Calculated results with some random noise added

Calculations on the calcium–calcium complex (Ca_Al–Ca_Al) in alpha-alumina with approximate HSE06 (remark: the host may rearrange around Ca_Al–Ca_Al(+1)) yield a transition level above valence band (+1/0) of 1.1 eV.

With approximate HSE06, we obtain for the beryllium–hydrogen complex (Be_Ga–H_i) in monoclinic gallium oxide a transition level above valence band (+1/0) of 0.24 eV.

With approximate HSE06, we obtain for the lanthanum–zirconium complex (La_Hf–Zr_Hf) in monoclinic hafnium oxide a transition level above valence band (+1/0) of 0.26 eV.

Calculations on the aluminum–titanium complex (Al_Zr–Ti_Hf) in ordered Hf0.5Zr0.5O2 (Pc, monoclinic) (an ordered alloy) with approximate HSE06 yield a transition level above valence band (0/-1) of 1.19 eV.